NaGdRaWO6 [P21] by ML-r²SCAN+U → modulus of rigidity 54 GPa
Fm-3m TbAs(100) on Pnma YCuS2(100) by ML-r²SCAN+rVV10 with HSE06 band edges (remark: this method failed a lab check; 4f levels left out) → n-type barrier height 0.95 eV